Estimated by a model fitted to DFT

TiSb₂ (101)/Pt₂Si (101) stack / ML-r2SCAN+rVV10 / interface separation energy 2.1 J m-2
Pt₂Ge (101̄0)/Pd₂B (101) stack / ML-r2SCAN+rVV10 / interface separation energy 3.2 J m-2
Fm-3m Ag(111) on Immm LiC(101) / ML-r2SCAN+rVV10 (remark: this method failed a lab check: work of separation) / interface separation energy 0.5 J m-2
Sr₃Ti₂O₇ (001)/GaP (100) stack / ML-r2SCAN+rVV10 / interface separation energy 1.2 J m-2
Ta₂B (101)/TbMg (100) stack / ML-r2SCAN+rVV10 / interface separation energy 3.3 J m-2
GaP (100)/La₂Si₂O₇ (011) stack / ML-r2SCAN+rVV10 / interface separation energy 1.4 J m-2
TiN (001)/Ca-terminated CaTiO₃ (010) / ML-r2SCAN+rVV10 (remark: this method failed a lab check: a work of adhesion's change between two substrates) / work of interfacial separation per unit area 1 J m-2
FeSn (0001)/Sn (101) stack / ML-r2SCAN+rVV10 / interface separation energy 2.2 J m-2
NbC (100)/PtSb (101̄0) stack / ML-r2SCAN+rVV10 / interface separation energy 1 J m-2
SrMnO₃ (111)/hexagonal GaN (101̄0) stack / ML-r2SCAN+rVV10 / interface separation energy 2.2 J m-2
ThSe (100)/Zn (0001) stack / ML-r2SCAN+rVV10 / interface separation energy 1.3 J m-2
BaAu₂O₄ (110)/Ca₂Sn (100) stack / ML-r2SCAN+rVV10 / interface separation energy 3.1 J m-2
LuPd (110)/YH₂ (110) stack / ML-r2SCAN+rVV10 / interface separation energy 1.7 J m-2
P21/c MoO2(010) on P63/mmc Hf(0001) / ML-r2SCAN+rVV10 / interface separation energy 4.3 J m-2
BaNbO₃ (110)/LaS (100) stack / ML-r2SCAN+rVV10 / interface separation energy 1.1 J m-2
YAg (111)/In₂Ge₂O₇ (110) stack / ML-r2SCAN+rVV10 (remark: this method failed a lab check: work of separation) / interface separation energy 2.7 J m-2
ErMg (100)/Sm₂O₂Se (011̄1) stack / ML-r2SCAN+rVV10 (remark: this method failed a lab check: work of separation) / interface separation energy 2.5 J m-2
Fm-3m Ni(110) on Fm-3m AgBr(111) / ML-r2SCAN+rVV10 (remark: this method failed a lab check: work of separation) / interface separation energy 1.6 J m-2
Fe (110)/WSi₂ (110) / ML-r2SCAN+rVV10 (remark: this method has passed no lab check, and failed one on pairs that react) / work of interfacial separation per unit area 4.6 J m-2
Cu₃Au (111)/Ti-terminated Ti₂SC (0001) / ML-r2SCAN+rVV10 (remark: this method has passed no lab check, and failed one on pairs that react) / work of interfacial separation per unit area 3.9 J m-2
PdGe (111)/HfTe₂ (0001) stack / ML-r2SCAN+rVV10 / interface separation energy 0.9 J m-2
Cu (100)/ScRh₃ (100) stack / ML-r2SCAN+rVV10 / interface separation energy 4.1 J m-2
Fd-3m ZrW2(110) on Fd-3m YRh2(110) / ML-r2SCAN+rVV10 / interface separation energy 5.7 J m-2
PrCd (100)/CaNb₂O₄ (100) stack / ML-r2SCAN+rVV10 (remark: this method failed a lab check: work of separation) / interface separation energy 1.7 J m-2